ML-r2SCAN+D3 gives melt-quenched amorphous S-Ge-Si (35 at.% Ge and 21 at.% Si, balance S) (remark: a learned potential made the glass) a formation energy of -0.2 eV/atom.
ML-r2SCAN with HSE06 band edges gives the Mg$_{\mathrm{In}}$ defect in Al$_3$InP$_4$ in P$\bar{4}$3m, no. 215 (optimal growth conditions for forming the defect) (remark: further charges may be stable) a formation energy with Fermi level in mid gap of 0.5 eV.
an ML model of a dielectric-dependent hybrid + SOC predicts that the β-In$_{0.25}$Ga$_{1.75}$O$_3$/β-Al$_{1.5}$Ga$_{0.5}$O$_3$ interface, coherently strained to (010)-oriented β-Al$_{0.75}$In$_{0.5}$Ga$_{0.75}$O$_3$ (remark: this method failed a lab check) has a hole barrier from the first layer into the second of 0.1 eV.
ML-HSE06 hybrid DFT predicts that (O2)RuGa6 in I-42m has a predicted band gap of 0.0 eV.
ML-r2SCAN+U+rVV10 predicts that the (110) face of Na$_2$SnF$_5$·H$_2$O in Cmcm, no. 63 (from the bulk band edges) has an ionization energy of 6.7 eV.
ML-r2SCAN meta-GGA predicts that the (121) face of SnAg$_4$ in I4/m, no. 87 has an adsorption energy of O by r2SCAN of 1.4 eV.
ML-r2SCAN with HSE06 band edges predicts that the N$_{\mathrm{O}}$ defect in ReHf$_{15}$O$_{32}$ in P1, no. 1 (remark: further charges may be stable) has a transition level above valence band (+1/0) of 0.6 eV.
ML-r2SCAN+rVV10 with HSE06 band edges gives MgTe$_2$(100) (Pa$\bar{3}$) on CdO(11$\bar{2}$0) (P6$_3$mc) a valence offset (film less substrate) of 1.5 eV.
ML-r2SCAN, quasi-harmonic to first order gives AgLi$_8$ in I4/mmm, no. 139 a mean linear thermal expansion at 300 K by r2SCAN of 32 10⁻⁶/K.
ML-r2SCAN on a learned potential's paths gives migration of the Ni interstitial in SrNiO$_3$ (strontium nickelate) in C2/m, no. 12 (ion charge: 3, path: the easiest) a migration barrier of 0.8 eV.
ML-r2SCANh predicts that GaCd$_2$CuS$_4$ in I$\bar{4}$, no. 82 has a predicted band gap of 1.7 eV.
ML-r2SCAN meta-GGA predicts that a-Al-Zr-W-B (30 at.% Zr, 26 at.% W and 11 at.% B, balance Al) (remark: a learned potential made the glass) has a formation energy of -0.1 eV/atom.